Neural-network predictions for known or invented materials (not simulated directly).

Q: What does ML-r²SCAN with HSE06 band edges give for YRh on AlGaN2(0001) (remark: this method failed a lab check)?
A: The n-type barrier height is 1.3 eV.